formula; theory; remark; density [g cm⁻³]
Ti₀.₄₈W₀.₂₁P₀.₂₁Zn₀.₁O₂.₂₁₅ glass; ML-r2SCAN+rVV10; a learned potential made the glass; 4.21
Ca₀.₄₂Si₀.₂₉Al₀.₂₉O₁.₄₃₅ glass; ML-r2SCAN+rVV10; a learned potential made the glass; 2.83